Estimates for ideal, clean interfaces

Calculations on I4/m Nb4N5(001) on P-3m1 HfTe2(0001) with ML-estimated r2SCAN+rVV10 yield a work of separation of 0.87 J/m².
Calculations on SiTe2(01-11)/V(111) with ML-estimated r2SCAN+rVV10 yield a work of separation of 3.56 J/m².
Calculations on Co2MnSi(111)/SrMg2Sb2(0001) with ML-estimated r2SCAN+rVV10 (remark: this method failed a lab check: work of separation) yield a work of separation of 2.21 J/m².
With ML-estimated r2SCAN+rVV10, we obtain for Ni3B(001)/TiO(201) a work of separation of 3.41 J/m².
With ML-estimated r2SCAN+rVV10, we obtain for TaNi2(001)/YPtSb(100) (remark: this method failed a lab check: work of separation) a work of separation of 2.67 J/m².
With ML-estimated r2SCAN+rVV10, we obtain for SrMg2Sb2(0001)/orthorhombic SrZrO3(010) a work of separation of 1.3 J/m².
With ML-estimated r2SCAN+rVV10, we obtain for ZrN(100)/TaSi2(0001) a work of separation of 2.45 J/m².
With ML-estimated r2SCAN+rVV10, we obtain for Pm-3m BaNbO3(100) on Fm-3m LiF(100) (remark: this method failed a lab check: work of separation) a work of separation of 1.4 J/m².
With ML-estimated r2SCAN+rVV10, we obtain for FeAl3Si2(001)/Li3NbO4(100) (remark: this method failed a lab check: work of separation) a work of separation of 1.32 J/m².
With ML-estimated r2SCAN+rVV10, we obtain for Mo2C(010)/Ba2ZrO4(110) (remark: this method failed a lab check: work of separation) a work of separation of 1.85 J/m².
With ML-estimated r2SCAN+rVV10, we obtain for Fe4N(111)/NaScO2(0001) (remark: this method failed a lab check: work of separation) a work of separation of 0.59 J/m².
With ML-estimated r2SCAN+rVV10, we obtain for PtSn(10-10)/TaVO5(100) (remark: this method failed a lab check: work of separation) a work of separation of 0.47 J/m².
Calculations on Cd(10-10)/MoP(10-11) with ML-estimated r2SCAN+rVV10 yield a work of separation of 2.25 J/m².
With ML-estimated r2SCAN+rVV10, we obtain for CeO2(110)/BeSe(110) a work of separation of 1.7 J/m².
With ML-estimated r2SCAN+rVV10, we obtain for Sb(0001)/DyH2(111) a work of separation of 0.82 J/m².
With ML-estimated r2SCAN+rVV10, we obtain for CsS(011)/CdSnAs2(110) a work of separation of 0.39 J/m².
Calculations on BaAg5(0001)/SmRh(111) with ML-estimated r2SCAN+rVV10 yield a work of separation of 2.23 J/m².
Calculations on P-31c Ti3O(0001) on P-62m TaN(10-10) with ML-estimated r2SCAN+rVV10 yield a work of separation of 6.36 J/m².
With ML-estimated r2SCAN+rVV10, we obtain for Y4C5(010)/Cr3C2(001) a work of separation of 3.62 J/m².
With ML-estimated r2SCAN+rVV10, we obtain for CsO(011)/RbHoSe2(10-11) a work of separation of 0.42 J/m².
With ML-estimated r2SCAN+rVV10, we obtain for ZrRu(110)/WSi2(110) a work of separation of 4.21 J/m².
Calculations on AuZn(100)/Cu2O(111) with ML-estimated r2SCAN+rVV10 (remark: this method failed a lab check: work of separation) yield a work of separation of 2.03 J/m².
Calculations on HgPo(110)/Zn2V2O7(110) with ML-estimated r2SCAN+rVV10 (remark: this method failed a lab check: work of separation) yield a work of separation of 0.39 J/m².
Calculations on Ag(110)/BaI2(001) with ML-estimated r2SCAN+rVV10 (remark: this method failed a lab check: work of separation) yield a work of separation of 0.55 J/m².
With ML-estimated r2SCAN+rVV10, we obtain for CaBr2(010)/TiO2(110) [P4_2/mnm] a work of separation of 0.83 J/m².
Calculations on Fe2B(001)/SrZn2As2(0001) with ML-estimated r2SCAN+rVV10 (remark: this method failed a lab check: work of separation) yield a work of separation of 2.2 J/m².
With ML-estimated r2SCAN+rVV10, we obtain for I-4 Zr3Te(110) on Fm-3m Li2O(111) (remark: this method failed a lab check: work of separation) a work of separation of 1.44 J/m².
With ML-estimated r2SCAN+rVV10, we obtain for Fm-3m ThGe(100) on P4/nmm BaZrN2(001) (remark: this method failed a lab check: work of separation) a work of separation of 1.52 J/m².
With ML-estimated r2SCAN+rVV10, we obtain for monoclinic HfO2(10-1)/BAs(100) a work of separation of 1.38 J/m².
With ML-estimated r2SCAN+rVV10, we obtain for NiSi2(110)/SbI3(10-11) (remark: this method failed a lab check: work of separation) a work of separation of 0.41 J/m².
Calculations on ScPt(110)/Ta2N(0001) with ML-estimated r2SCAN+rVV10 yield a work of separation of 3.72 J/m².
With ML-estimated r2SCAN+rVV10, we obtain for Fd-3m LaPt2(100) on Pm-3m Ni3Ge(100) a work of separation of 3.64 J/m².